Machine-learning estimates, not calculations

{"formula": "TiAl3-type NbGa3(101)/rhombohedral Fe2O3(01-12)", "xc": "surrogate r2SCAN+rVV10", "remark": "this method failed a lab check: work of separation", "interfacial work of separation [J/m²]": 1.5}
{"formula": "R-3m RbTmS2(10-11) on C2/m As2Te3(001)", "xc": "surrogate r2SCAN+rVV10", "interfacial work of separation [J/m²]": 0.5}
{"formula": "tetragonal TiGa3(101)/cubic SrO(100)", "xc": "surrogate r2SCAN+rVV10", "remark": "this method failed a lab check: work of separation", "interfacial work of separation [J/m²]": 0.8}
{"formula": "orthorhombic CaAg(010)/orthorhombic Cu3Sn(100)", "xc": "surrogate r2SCAN+rVV10", "interfacial work of separation [J/m²]": 1.7}
{"formula": "L12 ThRh3(100)/body-centered cubic K(100)", "xc": "surrogate r2SCAN+rVV10", "interfacial work of separation [J/m²]": 1.4}
{"formula": "rhombohedral GeSb2Te4(0001)/hexagonal MoTe2(0001)", "xc": "surrogate r2SCAN+rVV10", "interfacial work of separation [J/m²]": 0.3}
{"formula": "cubic CuI(100)/ReO3-type ScF3(110)", "xc": "surrogate r2SCAN+rVV10", "interfacial work of separation [J/m²]": 0.4}
{"formula": "Fm-3m TaC(100) on R-3m NaTmS2(10-14)", "xc": "surrogate r2SCAN+rVV10", "remark": "this method failed a lab check: work of separation", "interfacial work of separation [J/m²]": 0.8}
{"formula": "body-centered cubic Li(100)/hexagonal Zr(10-10)", "xc": "surrogate r2SCAN+rVV10", "interfacial work of separation [J/m²]": 1.8}
{"formula": "WO3(010) with a Fe(110) overlayer", "xc": "surrogate r2SCAN+rVV10", "remark": "this method failed a lab check: a work of adhesion's change between two substrates", "interfacial work of separation [J/m²]": 1.5}
{"formula": "rhombohedral Ni3S2(10-11)/SiC(110) (F-43m)", "xc": "surrogate r2SCAN+rVV10", "remark": "this method failed a lab check: work of separation", "interfacial work of separation [J/m²]": 1.8}
{"formula": "cubic Fe(100)/hexagonal Pt2B(0001)", "xc": "surrogate r2SCAN+rVV10", "interfacial work of separation [J/m²]": 3.7}